Estimates for ideal, clean interfaces

Crystal & Theory & Remark & Result \\
\hline
cubic YZn(111) deposited on hexagonal Ta2GaC(0001) & ML-r2SCAN+rVV10 & - & work of separation (WoS) 3.37 J/m2 \\
CsCl-type VTc(110) deposited on MAX-phase V2GaC(0001) & ML-r2SCAN+rVV10 & - & work of separation (WoS) 5.7 J/m2 \\
orthorhombic CrB(010) deposited on cubic SrTl(110) & ML-r2SCAN+rVV10 & - & work of separation (WoS) 2.26 J/m2 \\
orthorhombic ZrGeTe4(010) deposited on cubic ZnSe(110) & ML-r2SCAN+rVV10 & - & work of separation (WoS) 0.28 J/m2 \\
Tl(0001) coating on V2C(110) & ML-r2SCAN+rVV10 & this method has passed no lab check, and failed one on pairs that react & interfacial cleavage energy 1.98 J/m2 \\
face-centered cubic Au(110) deposited on hexagonal NbSi2(0001) & ML-r2SCAN+rVV10 & - & work of separation (WoS) 2.99 J/m2 \\
P63/mmc Cd(10-10) on Pm-3m VRh3(100) & ML-r2SCAN+rVV10 & - & work of separation (WoS) 3.28 J/m2 \\
FeB-type TiB(101) deposited on monoclinic As2S3(010) & ML-r2SCAN+rVV10 & this method failed a lab check: work of separation & work of separation (WoS) 3.77 J/m2 \\
cubic YB6(110) deposited on orthorhombic YGe(001) & ML-r2SCAN+rVV10 & - & work of separation (WoS) 2.6 J/m2 \\
trigonal Ni2In3(01-11) deposited on cubic TiW(111) [bcc (111)] & ML-r2SCAN+rVV10 & - & work of separation (WoS) 3.16 J/m2 \\
P63/mcm Ti5Si3(10-10) on Fm-3m Ar(100) & ML-r2SCAN+rVV10 & this method failed a lab check: work of separation & work of separation (WoS) 0.24 J/m2 \\
hexagonal Ta4AlC3(0001) deposited on NaCl-type InTe(100) & ML-r2SCAN+rVV10 & - & work of separation (WoS) 2.34 J/m2 \\
tetragonal SrNb4O6(001) deposited on cubic LaSn3(100) & ML-r2SCAN+rVV10 & - & work of separation (WoS) 1.23 J/m2 \\
tetragonal Hf2Si(001) deposited on orthorhombic LaAsTe(101) & ML-r2SCAN+rVV10 & this method failed a lab check: work of separation & work of separation (WoS) 1.89 J/m2 \\
P63/mcm Ti5Si3(0001) on P63/mmc Pt2B(0001) & ML-r2SCAN+rVV10 & - & work of separation (WoS) 4.35 J/m2 \\
hexagonal Pt2Ge(10-10) deposited on loellingite FeAs2(010) & ML-r2SCAN+rVV10 & this method failed a lab check: work of separation & work of separation (WoS) 2.13 J/m2 \\